| compound | space group | case | theory | remark | result |
|---|---|---|---|---|---|
| Zn3AlAs3 | P2/m, No. 10 | at 300 kelvin | ML-r2SCAN+rVV10 | - | tunnelling contribution as a percentage of thermal conductivity 16.3 |
| silica(0001) (quartz structure) with a silver(001) overlayer | - | - | ML-r2SCAN+rVV10 | - | interface spacing 3.05 Å |
| CaAgInGa2 | Imm2, No. 44 | - | ML-DFT (r2SCAN) | - | interband contribution to ε2 at 1.5 eV 18.7 |
| Na3PbGa3O8 | R-3m | - | ML-r2SCAN shifted to the HSE06 gap | - | E_onset (direct absorption, α = 1/μm) 4.08 eV |
| TmU2Ge6Pt9 | P2_12_12, No. 18 | - | ML-DFT (r2SCAN) | 4f moments left out | magnetization M 0.001 μ_B/atom |
| Ga2Ni3Sn6 | I4/mmm, No. 139 | - | ML-DFT-PBEsol | - | magnetization M 0.000 μ_B/atom |
| CaScPt2Li2 | P-3m1, No. 164 | - | ML-DFT (r2SCAN) | - | resistivity scaling figure of merit ρλ for the best axis 13.9 ×10⁻¹⁶ Ω m² |
| gold(111) [Fm-3m]/Ba3P4(010) [Fdd2] | - | - | ML-r2SCAN+rVV10 | - | interface dipole (ID) 2.46 eV |